Estimates, from a fitted model

# ML-estimated bandgap [electron volts]; ML-estimated shear modulus [GPa]; ML-estimated total thermal conductivity [W/m·K]; ML-estimated ΔH_f [eV atom⁻¹]
CsLiS is 3.73 14.5 1.17 -1.4
Ba₃Bi₂Se₇ is 1.02 20.3 0.60 -1.3
Ta₀.₀₇Cu₃As₀.₉₃S₄ is 1.34 30.9 2.76 -0.26
Cs₃AsS₃.₉O₀.₁ is 2.90 6.0 0.63 -1.1
Ag₂Ge₀.₀₁Si₀.₉₉S₃ (P2₁/c) is 2.65 15.2 0.265 -0.49
K₁.₉₆Cu₀.₀₄O₃ is 1.91 11.1 1.73 -1.1
GaSe0.71Te0.29 is 1.81 18.3 7.6 -0.75
Ag₂SrSnTe₄ is 0.77 12.4 0.471 -0.59
NiZr₂S₄ (Cm) is 0.58 40.0 2.19 -1.6
Be₂LiReO₆ is 3.08 49.7 4.85 -2.3
K₄PtP₂S₈ is 2.01 10.3 0.97 -1.0
In₀.₂₂Al₀.₇₈P is 2.40 43.7 17.9 -0.67
LiY(SO₃)₂ is 5.95 23.8 2.29 -2.3
CsLi₅Te₃ is 3.02 14.1 1.60 -1.2
Ga₆MgO₈(MoO₄)₂ (C2) is 3.74 45.2 2.82 -2.2
Na₀.₁₄K₀.₈₆AsSe₂ is 1.91 9.1 0.79 -0.66
Y₃Zn₉Ga₂Sb₉P₂ is 0.39 30.9 1.75 -0.44
Ag₀.₉₅Cu₀.₀₅P₁₅ is 1.46 20.8 3.35 -0.03
K₃H₄Sb₃O₈ is 3.94 12.9 1.30 -1.5
PRbS4Zn is 3.57 11.3 1.27 -0.9
Ba0.25Sr0.75Ga2GeS6 is 3.27 21.9 0.89 -1.2
Ho₂Tm₂TiNiO₉ is 2.81 79 1.66 -3.4
GeAl₄C₄ (P6₃mc) is 2.27 106 12.1 -0.15
CeSbS2Cl2 is 2.03 18.2 0.78 -1.6